crystal	method	remark	conduction-edge offset (barrier for electrons) [eV]
a-Ti0.9Zr0.1O2 deposited on GaN	ML-r²SCAN with hybrid band edges	a learned potential made the glass; this method failed a lab check	0.62